Output of a DFT surrogate for materials that may not exist (not simulated directly):

UIn3Rb3S8 (R-3m) by ML-HSE06 hybrid DFT -> predicted energy band gap 2.08 eV
Co3BiO6 (I213) by ML-HSE06 hybrid DFT -> predicted energy band gap 2.66 eV
Bi3CoPt12O28 (C2) by ML-PBE0 -> predicted energy band gap 1.99 eV
Zn27S26Cl (F-43m) by ML-HSEsol -> predicted energy band gap 0.00 eV
Tl2BiAuBr6 (P1) by ML-HSE06 hybrid DFT -> predicted energy band gap 3.12 eV
MgZn2Te3 (Cc) by ML-HSE06 hybrid DFT -> predicted energy band gap 2.61 eV
Hf4CaN6 (R3) by ML-HSE06 hybrid DFT -> predicted energy band gap 2.44 eV
CsIrPo2 (P1) by ML-HSE06 hybrid DFT -> predicted energy band gap 0.84 eV
La3TiO6 (P21/c) by ML-HSE06 hybrid DFT -> predicted energy band gap 2.39 eV
TlH2Cl3 (C2/c) by ML-DD-r2SCANH with spin-orbit coupling -> predicted energy band gap 6.45 eV
C32S30Si2 (P-1) by ML-HSE06 hybrid DFT -> predicted energy band gap 2.14 eV
ZrSr2Si3O10 (P-6c2) by ML-HSE06 hybrid DFT -> predicted energy band gap 6.31 eV
C13H13FNb2O3 (Cc) by ML-HSE06 hybrid DFT -> predicted energy band gap 3.54 eV
LuAc2AsO6 (P1) by ML-HSE06 hybrid DFT -> predicted energy band gap 4.16 eV
Hg2MgO3 (Imm2) by ML-GW (G0W0@r2SCAN) -> predicted energy band gap 0.81 eV
AlZn2Be4LiTe8 (I-4m2) by ML-HSE06 hybrid DFT -> predicted energy band gap 2.56 eV
In9Al3Ba3Se5S15 (P2/m) by ML-HSE06 hybrid DFT -> predicted energy band gap 2.02 eV
Bi2LaCs3S6 (C2/m) by ML-HSE06 hybrid DFT -> predicted energy band gap 2.87 eV
MgAg2GeO4 (Pmn2_1) by ML-HSE06+D3 -> predicted energy band gap 2.02 eV
Ir2Cr3O12 (R-3c) by ML-HSE06 hybrid DFT -> predicted energy band gap 1.27 eV
In8Cu7NaS16 (I-4) by ML-HSE06 hybrid DFT -> predicted energy band gap 1.27 eV
CdYF5 (P21/c) by ML-HSE06 hybrid DFT -> predicted energy band gap 6.98 eV
ErOI (R-3m) by ML-DD-r2SCANH (remark: 4f levels left out) -> predicted energy band gap 4.36 eV
PdSrF5 (P-1) by ML-HSE06 hybrid DFT -> predicted energy band gap 2.84 eV
CdZn2B2O6 (P1) by ML-HSE06 hybrid DFT -> predicted energy band gap 4.06 eV
C17H13BrN4I2 (P-1) by ML-HSE06 hybrid DFT -> predicted energy band gap 3.05 eV
MnMgRb2F6 (Fm-3m) by ML-HSE06 hybrid DFT -> predicted energy band gap 6.14 eV
ErPtF7 (P21/c) by ML-HSE06 hybrid DFT (remark: 4f levels left out) -> predicted energy band gap 4.66 eV
HgPbI4 (C2/m) by ML-HSE06 hybrid DFT -> predicted energy band gap 2.40 eV
BeLiCsCl4 (P2_1/m) by ML-HSE06 hybrid DFT -> predicted energy band gap 7.10 eV
Mg3Te2Se (Imm2) by ML-HSE06 hybrid DFT -> predicted energy band gap 3.12 eV
Rb2HgHF6 (C2/m) by ML-HSE06 hybrid DFT -> predicted energy band gap 2.13 eV